Machine-learning estimates for real and hypothetical materials (not first-principles results).

According to ML-r²SCAN+rVV10, amorphous Ta58Co42 oxide (remark: a learned potential made the glass) has an elastic modulus (E) of 94 GPa.